Predictions of a model fitted to DFT for possibly hypothetical materials (not simulated directly).

Calculations on nitrogen substituting for selenium in cubic CaSe (calcium selenide) (Fm-3m) with ML-HSE06 (remark: further charges may be stable) yield an acceptor ionization energy (0/−1) of 0.9 eV.